Estimates, from a fitted model

# ML-estimated band gap [electronvolts]; ML-estimated formation enthalpy [eV atom⁻¹]; ML-estimated volume per atom V₀ [Å³ per atom]; ML-estimated incompressibility [GPa]
AgFe0.96Al0.04O2 | 1.88, -1.20, 12.40, 150
BaBi2Se4 | 0.66, -0.87, 30.4, 35
Lu2Se3 (lutetium(III) selenide) | 2.41, -2.02, 27.0, 55
CuC0.99S0.99O0.99I0.01 (R3m, rhombohedral) | 3.00, -0.46, 16.56, 26
Rb0.32Cs0.68Br | 6.88, -2.09, 40.0, 15
SrK2SiSe4 | 3.26, -1.45, 29.2, 24
RbVCu2Se4 | 1.18, -0.74, 25.2, 25
Zn0.98Mn0.02Se | 2.74, -0.85, 22.8, 64
Sr3Mg2MnSb2As2 | 0.92, -0.98, 28.2, 43
Ba3Ta1.7Nb0.3ZnO9 | 4.10, -3.15, 13.68, 140
Cs2SnBr0.25Cl5.75 | 4.41, -1.79, 31.2, 10
Tl2CdGeSe4 | 1.46, -0.46, 27.1, 26
Ag0.6Rb0.4AsS2 | 2.15, -0.41, 24.7, 19
ErMn0.1Ni0.9Bi | 0.05, -0.67, 22.0, 90
Cs0.85K0.15Au3S2 (P-3m1, trigonal) | 2.28, -0.44, 27.7, 14
AgGa6Rb5Se27 | 1.90, -0.63, 29.3, 18